Surrogate-model predictions

Formula  Symmetry  Case  Theory  Result
wurtzite AlN  -  nearest-neighbour configuration of the C interstitial and a single Ga atom replacing N  ML-predicted HSE06  energy released by the reaction Ga_N(+4) + C_i(+2) → Ga_N–C_i(+6) -1.14 eV
3C-SiC  F-43m  nearest-neighbour pair of an interstitial H atom and the Hf-on-C substitution  ML-estimated HSE06  binding energy (positive if they attract) (Hf_C(+2) + H_i(+1) → Hf_C–H_i(+3)) 0.12 eV
zinc-blende BN  -  C substituting for N immediately neighbouring a single Se atom replacing N  estimated HSE06  binding energy of the pair in charge state +1 0.22 eV
antiferrodistortive SrTiO3  -  nearest-neighbour configuration of the C_Sr substitutional defect and C at an interstitial site  ML-HSE06  binding energy associated with C_Sr(-1) + C_i(-1) → C_Sr–C_i(-2) 3.11 eV
hexagonal La2O3  P-3m1  C at an O site next to C in place of one O atom  estimated HSE06  binding energy of the pair in charge state +2 4.51 eV
zircon, ZrSiO4  -  complex of Mo substituting for Si and Nb in place of one Zr atom  surrogate HSE06  charge-conserving binding energy for Mo_Si(+2) + Nb_Zr(+1) → Mo_Si–Nb_Zr(+3) -0.49 eV
C  Fd-3m  Ge_C-Cu_i pair  ML-HSE06  pair binding energy for a Fermi level at the conduction band's bottom 0.49 eV
beta-Ga2O3  C2/m  nearest-neighbor pair of a Mn interstitial and a Mo_Ga substitution  ML-estimated HSE06  binding energy (positive if they attract) (Mo_Ga(+3) + Mn_i(+2) → Mo_Ga–Mn_i(+5)) -1.87 eV
bixbyite Sc2O3  -  hafnium atom occupying a scandium site paired with a Si_Sc substitution  ML-estimated HSE06  fixed-charge binding energy for Hf_Sc(-1) + Si_Sc(-1) → Hf_Sc–Si_Sc(-2) 0.3 eV
polar orthorhombic HfO2  -  Lu_Hf-W_Hf complex  estimated HSE06  complex binding energy, Lu_Hf(-1) + W_Hf(-3) → Lu_Hf–W_Hf(-4) -0.29 eV
silicon  -  K_Si-Li_i complex  surrogate HSE06  binding energy (positive if they attract) (K_Si(+1) + Li_i(+1) → K_Si–Li_i(+2)) 0.4 eV
α-Al2O3  -  F_O-Fe_Al complex  ML-HSE06  neutral binding energy 4.64 eV